# Neural-network predictions for known or invented materials (not simulated directly)

[ML-r2SCAN+rVV10 with HSE06 band edges] HgCd2Te2Se [Cmc21], Sc on Cd's site (remark: further charges may be stable): acceptor ionization energy (0/-) = 1.24 eV
[ML-r2SCAN with HSE06 band edges] Ac6TeO12 [R-3, #148], N at the O position (remark: further charges may be stable): acceptor ionization energy (0/-) = 1.98 eV
[ML-r2SCAN with HSE06 band edges] YNbO4 [P2/c], Nb vacancy (remark: further charges may be stable): acceptor ionization energy (0/-) = 2.11 eV
[ML-HSE] Au2SrO4 [I41/a, #88], O monovacancy (remark: further charges may be stable): acceptor ionization energy (0/-) = 2.45 eV
[ML-r2SCAN+rVV10 with HSE06 band edges] Ag2MgGeSe4 [I-42m], Ag on Mg's site (remark: further charges may be stable): acceptor ionization energy (0/-) = 0.23 eV
[ML-r2SCAN with HSE06 band edges] Zn4Se3S [R3m, #160], N at the Se position (remark: further charges may be stable): acceptor ionization energy (0/-) = 0.08 eV
[ML-r2SCAN with HSE06 band edges] ZnSc2O4 [Pnma], Ga on O's site (remark: further charges may be stable): acceptor ionization energy (0/-) = 3.72 eV
[ML-r2SCAN with HSE06 band edges] Ba4AgAuO6 [Cmcm], N on O's site (remark: further charges may be stable): acceptor ionization energy (0/-) = 1.51 eV
[ML-DD-RSH-CAM] Pb6Sn4Na5O30 [P-31m, #162], O monovacancy (remark: further charges may be stable): acceptor ionization energy (0/-) = 2.88 eV
[ML-r2SCAN with HSE06 band edges] Zn2Si2AsP3 [C2], P vacancy (remark: further charges may be stable): acceptor ionization energy (0/-) = 1.06 eV
[ML-r2SCAN with HSE06 band edges] TiMg3SrN4 [I41/a, #88], Li at the Mg position (remark: further charges may be stable): acceptor ionization energy (0/-) = 0.56 eV
[ML-r2SCAN with HSE06 band edges] TaIn2O5 [Cc, #9], O on the Ta site (remark: further charges may be stable): acceptor ionization energy (0/-) = 1.07 eV
[ML-HSE] CuLaO2 [R-3m, #166], Ni at the Cu position (remark: further charges may be stable): acceptor ionization energy (0/-) = 2.65 eV
[ML-DD-RSH-CAM] SrTa2O6 (strontium metatantalate) [Amm2, #38], Ta on the Sr site (remark: further charges may be stable): acceptor ionization energy (0/-) = 4.91 eV
[ML-HSE] NbSeCl3 [P2/c], S on Cl's site (remark: further charges may be stable): acceptor ionization energy (0/-) = 0.91 eV
[ML-DD-RSH-CAM] AgIn2PSe2 [I-4m2], Ag vacancy (remark: further charges may be stable): acceptor ionization energy (0/-) = 0.03 eV
[ML-HSE] CsRbCdBr4 [P21/m], Sr on Cs's site (remark: further charges may be stable): acceptor ionization energy (0/-) = 3.72 eV
[ML-HSE] TiCa7N6 [Ibam, #72], H at an interstitial site (remark: further charges may be stable): acceptor ionization energy (0/-) = 2.12 eV
[ML-DD-RSH-CAM] NaPF6·H2O [Pnna, #52], O on the P site (remark: further charges may be stable): acceptor ionization energy (0/-) = 6.23 eV
[ML-HSE] SrYF5 [C2/c], S on F's site (remark: further charges may be stable): acceptor ionization energy (0/-) = 4.51 eV
[ML-HSE] Al2Sr3As4 [C2/c, #15], Cr at the Al position (remark: further charges may be stable): acceptor ionization energy (0/-) = 0.52 eV
[ML-r2SCAN+rVV10 with HSE06 band edges] Mg2Sn2As3P [C2], Cr on Sn's site (remark: further charges may be stable): acceptor ionization energy (0/-) = 1.05 eV
[ML-DD-RSH-CAM] SrGeO3 (strontium germanate) [R-3, #148], Li at the Sr position (remark: further charges may be stable): acceptor ionization energy (0/-) = 2.30 eV
[ML-DD-RSH-CAM] ZnGeSb2 [I-42d, #122], Sb monovacancy (remark: further charges may be stable): acceptor ionization energy (0/-) = 0.04 eV